ML-DFT (r2SCAN) gives CaRe9Ru50 [P-62m, hexagonal] a bulk modulus B0 of 326 GPa.

ML-DFT (r2SCAN) predicts that SrIrTa6 [P4/mmm] has a bulk modulus B0 of 120 GPa.

ML-DFT (r2SCAN) gives Y3Ni7Zn2 [Cmmm] a bulk modulus B0 of 125 GPa.

ML-DFT (r2SCAN) gives Sc6GeAsAuS3 [P6/mmm, hexagonal] a bulk modulus B0 of 95 GPa.

ML-DFT (r2SCAN) gives C9H13NO3S2 [Pmn21, orthorhombic] a bulk modulus B0 of 10 GPa.

ML-DFT-PBEsol predicts that YBeSi [P63/mmc, hexagonal] has a bulk modulus B0 of 100 GPa.

ML-DFT (r2SCAN) predicts that Gd2Mg4FeCoO12 [P31m] has a bulk modulus B0 of 152 GPa.

ML-r²SCAN+rVV10 gives Ca6IrPt [C2/m] a bulk modulus B0 of 30 GPa.